Estimates from a network trained on simulations (not simulated directly)

Crystal & Theory & Remark & Schottky barrier height for electrons [eV] \\
\hline
MgPd(111) (Pm-3m)/calcium sulfide (100) (Fm-3m) stack & ML-r2SCAN+rVV10 with HSE06 band edges & this method failed a lab check & 0.94 \\
Pnma PdSi(101) on P-4m2 InGaAs2(100) [zincblende (110)] & ML-r2SCAN+rVV10 with HSE06 band edges & this method failed a lab check & 0.10 \\
aluminum(110) (Fm-3m)/lithium sulfide (111) (Fm-3m) stack & ML-r2SCAN+rVV10 with HSE06 band edges & this method failed a lab check & 1.68 \\
CoGa(110) (Pm-3m)/NdRhO₃(100) (Pnma) stack & ML-r2SCAN+rVV10 with HSE06 band edges & this method failed a lab check; 4f levels left out & 0.91 \\
YPd₃(100) (Pm-3m)/aluminum antimonide (100) (F-43m) stack & ML-r2SCAN+rVV10 with HSE06 band edges & this method failed a lab check & 1.15 \\
scandium diboride (0001) (P6/mmm)/cadmium germanium arsenide (101) (I-42d) stack & ML-r2SCAN+rVV10 with HSE06 band edges & this method failed a lab check & 0.13 \\
indium bismuthide (001) (P4/nmm)/aluminum nitride (10-10) (P6₃mc) stack & ML-r2SCAN+rVV10 with HSE06 band edges & this method failed a lab check & 3.22 \\
CuMnAs(110) (P4/nmm)/MgPSe₃(0001) (R-3) stack & ML-r2SCAN+rVV10 with HSE06 band edges & this method failed a lab check & 0.93 \\
palladium monotelluride (10-10) (P6₃/mmc)/lutetium oxide (110) (Ia-3) stack & ML-r2SCAN+rVV10 with HSE06 band edges & this method failed a lab check & 3.09 \\
hafnium diboride (10-11) (P6/mmm)/copper zinc silicon sulfide (110) (Pmn2₁) stack, lattice match 2 & ML-r2SCAN+rVV10 with HSE06 band edges & this method failed a lab check & 1.48 \\
MnPd(001) (P4/mmm)/CaSnF₆(11-20) (R-3) stack, lattice match 3 & ML-r2SCAN+rVV10 with HSE06 band edges & this method failed a lab check & 1.08 \\
Fm-3m Au(111) on P42/mnm ZnSb2O6(100) & ML-r2SCAN+rVV10 with HSE06 band edges & this method failed a lab check & -0.11 \\